Estimates only: a machine-learned model predicted what each named method would give, and no value below is a calculation or measurement. Some random noise has been added.

The ML-estimated r2SCAN+rVV10 prediction for the relaxed adhesion energy (work per area to split the interface, minimized over which surface keeps the impurity) of a layer of Cu(111) on a substrate of RhSi(001) (FeSi structure) with 6.9 atoms of N per square nanometre sandwiched between them (remark: this method has passed no lab check, and failed one on pairs that react) is 1.7 J/m2.
In this work, the relaxed film-substrate work of separation for an interface holding 0.43 ML of N between Ag(111) and Ti-ended Ti5Si3(0001) (Mn5Si3 structure) (remark: this method has passed no lab check, and failed one on pairs that react) at the ML-estimated r2SCAN+rVV10 level is about 0.93 J/m².
Estimated binding energy (cost of moving the two defects far apart, all species neutral) for the nearest-neighbour pair of a single Ag interstitial and La at a site normally held by Ca in fluorite CaF2 (ML-estimated HSE06): 0.44 eV.
The ML-estimated r2SCAN value of the work of separation (relaxed, with the impurity staying on whichever surface gives the lower energy) for the Pd(001)/Sr-ended SrSnO3(010) (orthorhombic perovskite structure) interface after the addition of Mg at 0.89 monolayer coverage (remark: not checked against measurements) is 1.0 J/m².
Here the segregation energy per atom (most stable interface position minus a position inside the semiconductor) for substitutional S on the Si site located at the SiGe(110)/Ru boundary (remark: an idealized interface) is given by ML-estimated r2SCAN as about -2.72 eV.
For the interfacial work of separation (both surfaces relaxed, impurity retained by the one that binds it more strongly) for Sn(100) bonded to Li2O(111) (antifluorite structure) with a sheet density of 1.4e15 C atoms per cm² in between (remark: not checked against measurements), the ML-estimated r2SCAN value is about 0.2 J/m2.
The value we adopt for the ML-estimated r2SCAN segregation energy (final minus initial energy as the dopant leaves the semiconductor interior for the best interface site) of the Ga (α-gallium)/Si(111) heterointerface hosting Na at an interstitial site (remark: an idealized interface) is -1.74 eV.
In the case of one vanadium atom in an interstitial position at the interface of Sc (hcp) on Si(001) (remark: an idealized interface), the solute segregation energy (energy with the dopant at its preferred interface site less that with it in the semiconductor) from ML-estimated r2SCAN is -1.8 eV.
Turning to an extra Ti atom between lattice sites located at the Si(110)/Ag boundary (remark: an idealized interface), the ML-estimated r2SCAN interfacial segregation energy amounts to -1.8 eV.
Question: For one Sn atom in place of a host Ge atom at the interface that Ge(001) forms with Au (remark: an idealized interface), what is the interface segregation energy in ML-estimated r2SCAN? Answer: 0.1 eV.
The predicted dopant segregation energy (positive if the dopant prefers the semiconductor interior to every interface site) for one N atom in place of a host Si atom located at the Si(001)/Ta2Si (CuAl2 type) boundary (remark: an idealized interface), using ML-estimated r2SCAN, is about -2.10 eV.
Density functional theory with ML-estimated r2SCAN puts the minimum segregation energy (interface minus semiconductor interior, at the most favourable site) for an extra Al atom between lattice sites placed at the Ca-on-SiGe(110) interface (remark: an idealized interface) at -2.2 eV.
ML-estimated HSE06 pair binding energy (neutral charge states, negative if unbound) for an extra Co atom between lattice sites and Sc occupying one Ge site in adjacent positions in the SiGe lattice: 2.2 eV.
For a system consisting of the nearest-neighbour configuration of one Au atom in an interstitial position and one Bi atom in place of a host Y atom in bixbyite Y2O3, the ML-estimated HSE06 binding energy (separated minus paired, all defects neutral) is 3.69 eV.
